Calculated results with some random noise added

According to approximate HSE, the F–Ti complex (F_O–Ti_Zr) in monoclinic ZrO2 has a pairing energy for neutral defects (energy released on pairing) of 1.29 eV. At the approximate HSE level, the In–Ni complex (In_Si–Ni_i) in diamond cubic Si (Fd-3m) shows a pairing energy for In_Si′ + Ni_i^× → (In_Si–Ni_i)′ (energy released on pairing) of 0.11 eV. At the approximate HSE level, the Al–Zr complex (Al_Hf–Zr_Hf) in HfO2 (Pca2_1) (remark: the host may rearrange around Al_Hf(+1)) shows a pairing energy for Al_Hf^• + Zr_Hf^× → (Al_Hf–Zr_Hf)^• (energy released on pairing) of -0.42 eV. At the approximate HSE level, the Li–H complex (Li_Ga–H_i) in beta-Ga2O3 shows a pairing energy for neutral defects (energy released on pairing) of 3.64 eV. According to approximate HSE, the B–Ga complex (B_Ga–Ga_i) in wurtzite GaN (P6_3mc) has a pairing energy for neutral defects (energy released on pairing) of 3.87 eV. At the approximate HSE level, the Ge–N complex (Ge_Al–N_O) in α-Al2O3 shows a pairing energy for Ge_Al^• + N_O^• → (Ge_Al–N_O)^•• (energy released on pairing) of -0.11 eV. At the approximate HSE level, La on Hf's site next to Sr on Hf's site in HfZrO4 (Pc) (an ordered alloy) shows a pairing energy for neutral defects (energy released on pairing) of 0.52 eV. At the approximate HSE level, the B–Cu complex (B_Si–Cu_i) in alpha-quartz SiO2 shows a pairing energy for B_Si^× + Cu_i^• → (B_Si–Cu_i)^• (energy released on pairing) of 2.18 eV. According to approximate HSE, a lanthanum–oxygen divacancy (Va_La–Va_O) in hexagonal La2O3 has a pairing energy for Va_La′′′ + Va_O^•• → (Va_La–Va_O)′ (energy released on pairing) of 1.73 eV. According to approximate HSE, the Be–Ga complex (Be_Al–Ga_Al) in wurtzite AlN (P6_3mc) has a pairing energy for EF at the CBM (energy released on pairing) of 0.54 eV. At the approximate HSE level, Ge on Si's site next to a vacancy of Si in 4H-SiC (P63mc) (remark: Ge_Si–v_Si(0) can rearrange into a lower defect; Ge_Si–v_Si can rearrange into a lower defect; v_Si can rearrange into a lower defect) shows a pairing energy for neutral defects (energy released on pairing) of -0.11 eV.